Within ML-DD-RSH-CAM, an interstitial H atom (H$_\text{i}$) in PN$_5$S$_3$F$_2$ (R3m) (remark: further charges may be stable) is found to have a transition level above valence band (+1/0) of 2.49 eV. Within ML-r2SCAN with HSE06 band edges, substitutional Si on the Gd site (Si$_\text{Gd}$) in Gd$_5$Dy$_3$O$_{12}$ (Ia-3d) (remark: further charges may be stable; 4f levels left out) is found to have a transition level above valence band (+1/0) of 4.48 eV. Within ML-HSE, substitutional Al on the Be site (Al$_\text{Be}$) in Be$_2$GeSiP$_4$ (I-4) (remark: further charges may be stable) is found to have a transition level above valence band (+1/0) of 1.53 eV. Substitutional N on the O site (N$_\text{O}$) in Ta$_2$TiO$_7$ (I-4m2) was studied in ML-r2SCAN with HSE06 band edges (remark: further charges may be stable), where its transition level above valence band (+1/0) equals 0.91 eV. Within ML-r2SCAN+rVV10 with HSE06 band edges, a vacancy on the Te sublattice (V$_\text{Te}$) in CuKTe (Pnma) (remark: further charges may be stable) is found to have a transition level above valence band (+1/0) of 0.56 eV. Interstitial O in Mg3Ga4O9 (R-3m) was studied in ML-HSE (remark: further charges may be stable), where its transition level above valence band (+1/0) equals 1.22 eV. Within ML-r2SCAN with HSE06 band edges, substitutional Si on the Ga site (Si$_\text{Ga}$) in Ga$_2$Na$_2$SeS$_3$ (C2) (remark: further charges may be stable) is found to have a transition level above valence band (+1/0) of 2.97 eV. Within ML-HSE, substitutional F on the Se site (F$_\text{Se}$) in wurtzite-stannite HgCu$_2$SiSe$_4$ (remark: further charges may be stable) is found to have a transition level above valence band (+1/0) of 1.03 eV. Within ML-DD-RSH-CAM, a N interstitial (N$_\text{i}$) in AlBe$_2$PN$_4$ (P3m1) (remark: further charges may be stable) is found to have a transition level above valence band (+1/0) of 2.26 eV. Within ML-DD-RSH-CAM, a vacancy on the O sublattice (V$_\text{O}$) in Al$_2$Rb$_2$Si$_3$O$_{10}$ (Fdd2) (remark: further charges may be stable) is found to have a transition level above valence band (+1/0) of 4.88 eV. Substitutional Al on the Zn site (Al$_\text{Zn}$) in Zn$_3$MgSr$_2$Ba$_6$O$_{12}$ (C2) was studied in ML-HSE (remark: further charges may be stable), where its transition level above valence band (+1/0) equals 3.98 eV. Substitutional La on the Ba site (La$_\text{Ba}$) in Zn$_2$BaO$_2$ (I4$_1$/amd) was studied in ML-DD-RSH-CAM (remark: further charges may be stable), where its transition level above valence band (+1/0) equals 3.05 eV. Within ML-HSE, a cesium antisite on the zinc site in Cs4ZnAs2 (R-3m, no. 166) (remark: further charges may be stable) is found to have a transition level above valence band (+1/0) of 1.04 eV. Substitutional Se on the As site (Se$_\text{As}$) in SnMgAsP (I2$_1$2$_1$2$_1$) was studied in ML-r2SCAN+rVV10 with HSE06 band edges (remark: further charges may be stable), where its transition level above valence band (+1/0) equals 1.42 eV. Al on Ge's site in Hg2Ge2AsP3 (C2) was studied in ML-HSE (remark: further charges may be stable), where its transition level above valence band (+1/0) equals 0.01 eV. Within ML-PBE0, a vacancy on the S sublattice (V$_\text{S}$) in Ca$_5$O$_4$S (R-3m) (remark: further charges may be stable) is found to have a transition level above valence band (+1/0) of 3.36 eV. Within ML-r2SCAN with HSE06 band edges, a vacancy on the Y sublattice (V$_\text{Y}$) in Ga$_2$Y$_4$O$_9$ (P2$_1$/c) (remark: further charges may be stable) is found to have a transition level above valence band (+1/0) of 1.42 eV. Within ML-r2SCAN with HSE06 band edges, substitutional N on the O site (N$_\text{O}$) in lead zirconate titanate 50/50 (Pb$_2$ZrTiO$_6$) (P4mm) (remark: further charges may be stable) is found to have a transition level above valence band (+1/0) of 0.78 eV. Within ML-HSE, antisite Te on the Si sublattice (Te$_\text{Si}$) in MgTl$_2$SiTe$_4$ (I-42m) (remark: further charges may be stable) is found to have a transition level above valence band (+1/0) of 0.34 eV. A S interstitial (S$_\text{i}$) in SnCdLi$_2$S$_4$ (C222$_1$) was studied in ML-HSE (remark: further charges may be stable), where its transition level above valence band (+1/0) equals 0.73 eV. Within ML-r2SCAN with HSE06 band edges, substitutional N on the O site (N$_\text{O}$) in strontium molybdate(VI) (SrMoO$_4$) (I4$_1$/a) (remark: further charges may be stable) is found to have a transition level above valence band (+1/0) of 2.00 eV. Interstitial O in SrAl4O7 (Pmn21) was studied in ML-r2SCAN with HSE06 band edges (remark: further charges may be stable), where its transition level above valence band (+1/0) equals 0.98 eV. Substitutional W on the Ta site (W$_\text{Ta}$) in Ta$_2$Ca$_4$O$_9$ (P2$_1$/c) was studied in ML-HSE (remark: further charges may be stable), where its transition level above valence band (+1/0) equals 4.06 eV. Within ML-r2SCAN+rVV10 with HSE06 band edges, a vacancy on the Se sublattice (V$_\text{Se}$) in magnesium selenide (MgSe) (Fm-3m) (remark: further charges may be stable) is found to have a transition level above valence band (+1/0) of 2.12 eV.